These calculated values have been blurred a little, so none is exact.

With exchange and correlation described by approximate r2SCAN, the E_seg (from bulk Si) for Mg in place of Ge or Si at the interface of Si0.5Ge0.5 on Si(001) (0.84×10¹⁴ per cm²) (remark: the alloy is an ordered stand-in) is about -0.52 eV.
In approximate r2SCAN, the bulk-to-interface segregation energy ΔE_seg (Si0.75Ge0.25 bulk reference) associated with Bi in place of Ge or Si at the interface of Si0.75Ge0.25 on Si(110) (0.6×10¹⁴ per cm²) (remark: the alloy is an ordered stand-in) is about 0.0 eV.
The approximate r2SCAN number for the E_seg (from bulk Si) of the GaP/Si(001) heterojunction with S replacing an interfacial Si atom (1.69×10¹⁴ per cm²) is -0.15 eV.
For Ga_Ge or Ga_Si at the Ge/Si(110) interface (0.8×10¹⁴ per cm²), approximate r2SCAN gives the E_seg (from bulk Ge) as 0.09 eV.
Note that the approximate r2SCAN bulk-to-interface segregation energy ΔE_seg (InP bulk reference) for carbon substituted for arsenic or phosphorus at the interface between In0.5Al0.5As and the InP(001) substrate (1.43×10¹⁴ per cm²) is about -0.3 eV.
With the approximate r2SCAN functional, the E_seg (from bulk Si) for O as an interstitial at the interface of GaP on Si(001) (1.69×10¹⁴ per cm²) works out to -0.11 eV.
The short answer is that the approximate r2SCAN E_seg (from bulk Si) for lead occupying Ge or Si lattice sites at the interface of Si0.5Ge0.5 on (110)-oriented silicon (1.19×10¹⁴ per cm²) (remark: the alloy is an ordered stand-in) is about -0.04 eV.
Note that the approximate HSE06 E_seg (from bulk Ge) for the GaAs/Ge(110) heterojunction with Tl replacing an interfacial Ge atom (1.46×10¹⁴ per cm²) is -0.13 eV.
Checked the approximate r2SCAN E_seg (from bulk Si) for Zn in place of Ge or Si at the interface of Si0.75Ge0.25 on Si(001) (1.69×10¹⁴ per cm²) (remark: the alloy is an ordered stand-in) and got -0.2 eV.
The entry for F as an interstitial at the interface of Al0.5Ga0.5As on GaAs(001) (0.78×10¹⁴ per cm²) records the approximate r2SCAN bulk-to-interface segregation energy ΔE_seg (Al0.5Ga0.5As bulk reference) as about -0.02 eV.
Question: For aluminum substituted for gallium or indium at the interface between In0.5Ga0.5P and the GaAs(001) substrate (0.78×10¹⁴ per cm²), what is the bulk-to-interface segregation energy ΔE_seg (In0.5Ga0.5P bulk reference) in approximate r2SCAN? Answer: 0.11 eV.
The entry for Al in place of Ge or Si at the interface of Si0.5Ge0.5 on Si(111) (1.95×10¹⁴ per cm²) (remark: the alloy is an ordered stand-in) records the approximate r2SCAN bulk-to-interface segregation energy ΔE_seg (Si0.5Ge0.5 bulk reference) as about 0.0 eV.
For reference, the approximate r2SCAN E_seg (from bulk Ge) for B_Ge or B_Si at the Ge/Si(001) interface (1.69×10¹⁴ per cm²) is about 0.1 eV.
[approximate r2SCAN] The bulk-to-interface segregation energy ΔE_seg (GaN bulk reference) for Cu as an interstitial at the interface of In0.25Ga0.75N on GaN(0001) (2.85×10¹⁴ per cm²) is about -0.5 eV.
Approximate r2SCAN bulk-to-interface segregation energy ΔE_seg (InP bulk reference) for Bi in place of As or P at the interface of In0.5Al0.5As on InP(001) (1.43×10¹⁴ per cm²): about -0.1 eV.
We report the approximate r2SCAN E_seg (from bulk Si) for the Si-on-Si0.75Ge0.25(001) heterojunction with Pb incorporated on an interfacial Ge or Si lattice site (0.83×10¹⁴ per cm²) (remark: the alloy is an ordered stand-in) as -0.1 eV.
